Estimated by a model fitted to DFT

{"compound": "ZrSiO4", "space_group": "I4_1/amd, No. 141", "system": "titanium-yttrium pair (TiZr–YZr)", "method": "estimated HSE", "remark": "shallow levels aren't counted", "E(-/0) - E_VBM [eV]": 0.47}
{"compound": "3C-SiC", "system": "boron-germanium pair (BSi–GeSi)", "method": "estimated HSE", "remark": "shallow levels aren't counted", "E(-/0) - E_VBM [eV]": 0.4}